A fitted model's guesses for real and hypothetical materials.

| Formula | Symmetry | Functional | Shear elastic modulus [GPa] |
|---|---|---|---|
| YMgCu2Sc2 | P-3m1, No. 164 | ML-DFT-r2SCAN | 28.4 |
| Ag16Cu8SbP7S32 | I-4, No. 82 | ML-r²SCAN+rVV10 | 17.5 |